trigonal ZnSiTeO6 (P-31c, No. 163) / ML-r2SCAN meta-GGA (remark: without LO-TO splitting) / highest-frequency Γ mode without LO–TO splitting: 806 cm⁻¹
ZnInAlS4 (I-4) / ML-r2SCAN+rVV10 (remark: without LO-TO splitting) / highest-frequency Γ mode without LO–TO splitting: 442 cm⁻¹
tetragonal Rb2AgLuF6 (I4/m, No. 87) / ML-HSE06 hybrid DFT (remark: without LO-TO splitting) / highest-frequency Γ mode without LO–TO splitting: 504 cm⁻¹
monoclinic Cu3GeO2(AsO4)2 (P21/m, No. 11) / ML-r2SCAN meta-GGA (remark: without LO-TO splitting) / highest-frequency Γ mode without LO–TO splitting: 929 cm⁻¹
BaHfWO6 (Cmmm) / ML-r2SCAN+U+rVV10 (remark: without LO-TO splitting) / highest-frequency Γ mode without LO–TO splitting: 871 cm⁻¹
orthorhombic Sr3MgSnN4 (Pnna, No. 52) / ML-r2SCAN meta-GGA (remark: without LO-TO splitting) / highest-frequency Γ mode without LO–TO splitting: 635 cm⁻¹
hexagonal Ho(OH)3 / ML-r2SCAN meta-GGA (remark: without LO-TO splitting) / highest-frequency Γ mode without LO–TO splitting: 3775 cm⁻¹
KAsP2O7 (P21/c) / ML-r2SCAN meta-GGA (remark: without LO-TO splitting) / highest-frequency Γ mode without LO–TO splitting: 1287 cm⁻¹
monoclinic H12C16N3O6F5 (P21, No. 4) / ML-r2SCAN+rVV10 (remark: without LO-TO splitting) / highest-frequency Γ mode without LO–TO splitting: 3331 cm⁻¹
In2CrRuO6 (R3) / ML-r2SCAN+U (remark: without LO-TO splitting) / highest-frequency Γ mode without LO–TO splitting: 652 cm⁻¹
monoclinic Sr6LuSbPt3Br21 (P21/c, No. 14) / ML-r2SCAN+rVV10 (remark: without LO-TO splitting) / highest-frequency Γ mode without LO–TO splitting: 238 cm⁻¹
tetragonal Bi2Mg9Te6 (P-4m2, No. 115) / ML-r2SCAN meta-GGA (remark: without LO-TO splitting) / highest-frequency Γ mode without LO–TO splitting: 297 cm⁻¹
Ca2Ta3Ti12C16 (R3) / ML-r2SCAN meta-GGA (remark: without LO-TO splitting) / highest-frequency Γ mode without LO–TO splitting: 766 cm⁻¹
tetragonal Fe5Co2Cu3O10 (I-42d, No. 122) / ML-HSE06 hybrid DFT (remark: without LO-TO splitting) / highest-frequency Γ mode without LO–TO splitting: 658 cm⁻¹
tetragonal NbAs3Ir2 (I4/m, No. 87) / ML-r2SCAN meta-GGA (remark: without LO-TO splitting) / highest-frequency Γ mode without LO–TO splitting: 293 cm⁻¹
Ca4Ti4GeSi3O20 (P1) / ML-r2SCAN meta-GGA (remark: without LO-TO splitting) / highest-frequency Γ mode without LO–TO splitting: 1024 cm⁻¹